Surrogate-model predictions

ML-predicted hybrid DFT (HSE06) run on o-HfO2 (Pca21, orthorhombic), complex formed by substitutional Ti on the Hf site and a vanadium interstitial defect (remark: shallow levels aren't counted) finished: transition level above valence band (+1/0) = 3.6 eV
ML-predicted hybrid DFT (HSE06) run on rhombohedral LaAlO3 (R-3c), Be on Al's site next to Mg on Al's site (remark: shallow levels aren't counted) finished: transition level above valence band (+1/0) = 0.43 eV